Rough figures, taken from calculations and perturbed at random.

Q: What is the approximate r2SCAN+rVV10 with HSE06 band edges barrier height for holes going from CdI2 to HfSe3 for a bilayer with HfSe3 on top of CdI2 (remark: this method failed a lab check: barrier for holes)? A: about -1.1 eV.
Estimated barrier height for holes going from GeBi2Te4 to HgI2 for a bilayer with HgI2 on top of GeBi2Te4 (remark: this method failed a lab check: barrier for holes) (approximate r2SCAN+rVV10 with HSE06 band edges): about 1.3 eV.
According to approximate r2SCAN+rVV10 with HSE06 band edges, the barrier height for holes going from TiNBr to BiBrTe for BiBrTe on TiNBr (remark: this method failed a lab check: barrier for holes) equals about -1.27 eV.
Going by approximate r2SCAN+rVV10 with HSE06 band edges, the barrier height for holes going from WS2 to PtSSe for a bilayer with PtSSe on top of WS2 (remark: this method failed a lab check: barrier for holes) should be 0.11 eV.
